Approximate values: calculated results with some random noise added.

The approximate r2SCAN+rVV10 with HSE06 band edges conduction offset (film less substrate) for the rhombohedral Ga₃PO₇(112̄0)/cubic CdTe(110) heterojunction is 1.4 eV.
[approximate r2SCAN+rVV10 with HSE06 band edges] The conduction offset (film less substrate) for the orthorhombic LaCrO₃(110)/orthorhombic FeSe₂(001) heterojunction is about 1.3 eV.
Going by approximate r2SCAN+rVV10 with HSE06 band edges, the conduction offset (film less substrate) for P-6m2 InSe(0001) on F-43m GaAs(111)B should be -1.52 eV.
The short answer is that the approximate r2SCAN+rVV10 with HSE06 band edges conduction offset (film less substrate) for the trigonal Ag₂BaS₂(0001)/SiC(110) (F4̄3m) heterojunction is 0.1 eV.
The table lists the approximate r2SCAN+rVV10 with HSE06 band edges conduction offset (film less substrate) for the tetragonal AlGaAs₂(001) [zincblende (100)]/tetragonal Ba₃In₂O₆(001) heterojunction as about 2.11 eV.
We consider the α-Bi₂Ti₄O₁₁(201)/cubic GeTe(110) heterojunction, for which the approximate r2SCAN+rVV10 with HSE06 band edges conduction offset (film less substrate) is 0.09 eV.
